Neural-network predictions for real and hypothetical materials (not calculations)

Compound & Symmetry & System & Functional & Remark & Result \\
\hline
Cs2H6TeO6Br2 & P2_1/c & - & ML-r2SCAN meta-GGA & without LO-TO splitting & highest optical phonon frequency at Γ 3610 cm-1 \\
Ni12Y2P7 & P-6 & - & ML-r2SCAN+rVV10 & - & estimated electronic band gap 0.00 eV \\
Ga7Zn2ScBa6 & P2_1 & - & ML-r2SCAN meta-GGA & - & estimated electronic band gap 0.00 eV \\
Al8N7P & F-43m & nitrogen on the aluminum site, at the defect's most favorable μ limit & ML-r2SCAN with HSE06 band edges & further charges may be stable & midgap formation energy 8.17 eV \\
podlesnoite (BaCa2C2O6F2) & - & fluorine on the oxygen site, at the defect's most favorable μ limit & ML-r2SCAN with HSE06 band edges & further charges may be stable & midgap formation energy 2.35 eV \\
Hg2Zr2TeAs4Se4 & Pn-3 & - & ML-r2SCAN meta-GGA & - & compression modulus 46.4 GPa \\
Cd0.5625Hg0.4375S/InP0.9375As0.0625 heterojunction on a (001) GaSb substrate & - & - & ML-HSE06 with spin–orbit coupling & this method failed a lab check & barrier height for electrons going from Hg0.4375Cd0.5625S to InAs0.0625P0.9375 0.45 eV \\
PdRh4Sc5 & P4/mmm & - & ML-r2SCAN meta-GGA & - & rigidity modulus 54 GPa \\
Zr3Sc2CaN6 & C2/m & neutral missing nitrogen atom, N-rich regime & ML-r2SCAN meta-GGA & - & E_f 4.16 eV \\
Al14Ni3Ca2 & Aem2 & (011) surface plane & ML-r2SCAN meta-GGA & - & surface formation energy 1.18 J/m^2 \\
largely disordered CrHf in contact with a-Al2O3 & - & - & ML-r2SCAN meta-GGA & a learned potential made the glass & unrelaxed interfacial separation energy per unit area 4.17 J/m^2 \\
TiScSr & Pnma & (201) surface plane & ML-r2SCAN+rVV10 & - & work function φ 2.84 eV \\
NiN2H6Br2 & C2/m & - & ML-r2SCAN+U+rVV10 & - & estimated electronic band gap 3.02 eV \\
Sn3GeO8 & Immm & interstitial Sn, in the growth that favours it most & ML-r2SCAN with HSE06 band edges & further charges may be stable & midgap formation energy 0.44 eV \\
VTaB4 & P6/mmm & - & ML-r2SCAN+rVV10 & - & ΔH_f -0.76 eV atom⁻¹ \\
amorphous In72Si17Ga11 oxide & - & - & ML-r2SCAN+rVV10 & a learned potential made the glass & elastic modulus (E) 100 GPa \\